Estimated by a model fitted to DFT

Mn migration by the vacancy mechanism in SiC (F-43m) (3C, on Si's site, paired with a vacancy of Si, charge -1) was studied in surrogate DFT-r2SCAN, where its migration barrier equals 4.42 eV.